Crystal	Space group	Method	Estimated band-gap energy [eV]
W2LuTlO8	P-3m1	ML-hybrid DFT (HSE06)	5.7